Surrogate-model predictions for real and hypothetical materials:

TiSe2(0001) on top of Ni3N(0001); ML-r2SCAN+rVV10 (remark: this method failed a lab check); work of separation: 1.69 J/m²
P63/mmc Nb4AlC3(0001) on F-43m CuI(110); ML-r2SCAN+rVV10 (remark: this method failed a lab check); work of separation: 1.85 J/m²
TiRu(110) on top of CrN(100); ML-r2SCAN+rVV10 (remark: this method failed a lab check); work of separation: 3.41 J/m²
Na2PtO2(011) on top of cubic CdS(110); ML-r2SCAN+rVV10 (remark: this method failed a lab check); work of separation: 0.54 J/m²
KNdS2(10-14) on top of La2Hf2O7(110); ML-r2SCAN+rVV10 (remark: this method failed a lab check); work of separation: 0.75 J/m²
Zr2N2S(0001) on top of CoSi2(111); ML-r2SCAN+rVV10 (remark: this method failed a lab check); work of separation: 1.93 J/m²
Ta2N(10-10) on top of Bi2Al4O9(001); ML-r2SCAN+rVV10 (remark: this method failed a lab check); work of separation: 2.62 J/m²
MgI2(0001) on top of SrP(10-10); ML-r2SCAN+rVV10 (remark: this method failed a lab check); work of separation: 0.35 J/m²
ScBO3(10-11) on top of MnTiO3(10-14); ML-r2SCAN+rVV10 (remark: this method failed a lab check); work of separation: 1.36 J/m²
V2O5(001) on top of BaAu2P4(001); ML-r2SCAN+rVV10 (remark: this method failed a lab check); work of separation: 1.01 J/m²
CoCr2O4(100) on top of cubic GaN(100); ML-r2SCAN+rVV10 (remark: this method failed a lab check); work of separation: 5.27 J/m²
Mo3Ge(111) on top of RuGa2(001); ML-r2SCAN+rVV10 (remark: this method failed a lab check); work of separation: 4.25 J/m²
Pmmn Cu3Ge(100) on P6/mmm TaB2(10-11); ML-r2SCAN+rVV10 (remark: this method failed a lab check); work of separation: 2.37 J/m²
Pm-3n V3Si(111) on P63/mmc Fe(0001); ML-r2SCAN+rVV10 (remark: this method failed a lab check); work of separation: 4.73 J/m²
KNbO3(010) on top of PbZrO3(001); ML-r2SCAN+rVV10 (remark: this method failed a lab check); work of separation: 0.96 J/m²
I41/amd Sn(101) on Pm-3m Sc3InN(110), fit 3; ML-r2SCAN+rVV10 (remark: this method failed a lab check); work of separation: 2.09 J/m²
I-4 Zr3Te(100) on P4/nbm BaAl2Te4(100); ML-r2SCAN+rVV10 (remark: this method failed a lab check); work of separation: 1.28 J/m²
ferroelectric orthorhombic HfO2(210) on top of MoSe2(0001); ML-r2SCAN+rVV10 (remark: this method failed a lab check); work of separation: 0.49 J/m²
CsBr(110) on top of Ba2SnO4(001); ML-r2SCAN+rVV10 (remark: this method failed a lab check); work of separation: 0.33 J/m²
hexagonal BN(0001) on top of CaSc2O4(100); ML-r2SCAN+rVV10 (remark: this method failed a lab check); work of separation: 0.43 J/m²
cubic ZnS(110) on top of B6O(0001); ML-r2SCAN+rVV10 (remark: this method failed a lab check); work of separation: 2.00 J/m²
C2/c Pd5B2(100) on P-3m1 HfS2(0001); ML-r2SCAN+rVV10 (remark: this method failed a lab check); work of separation: 1.14 J/m²
Fdd2 Sr3As4(110) on R-3c LaAlO3(0001); ML-r2SCAN+rVV10 (remark: this method failed a lab check); work of separation: 1.04 J/m²
P2/c Lu2WO6(001) on I4/mmm HfH2(101); ML-r2SCAN+rVV10 (remark: this method failed a lab check); work of separation: 2.17 J/m²
NiSb2(010) on top of GeF2(011); ML-r2SCAN+rVV10 (remark: this method failed a lab check); work of separation: 0.29 J/m²
Rh(100) on top of TiSi(110), coincidence cell 2; ML-r2SCAN+rVV10 (remark: this method failed a lab check); work of separation: 5.09 J/m²
Pt(100) on top of rhombohedral InSe(0001); ML-r2SCAN+rVV10 (remark: this method failed a lab check); work of separation: 1.23 J/m²
R-3m KLaS2(10-14) on Fd-3m La2Zr2O7(110); ML-r2SCAN+rVV10 (remark: this method failed a lab check); work of separation: 0.73 J/m²
C2/m ZnV2O6(001) on R-3m MgCN2(01-12); ML-r2SCAN+rVV10 (remark: this method failed a lab check); work of separation: 0.74 J/m²
Pt(100) on top of Zn3P2(100), coincidence cell 2; ML-r2SCAN+rVV10 (remark: this method failed a lab check); work of separation: 3.37 J/m²
Pm-3m KZnF3(100) on Fm-3m CaO(100); ML-r2SCAN+rVV10 (remark: this method failed a lab check); work of separation: 1.28 J/m²
SnO(001) on top of SnTe(110); ML-r2SCAN+rVV10 (remark: this method failed a lab check); work of separation: 0.32 J/m²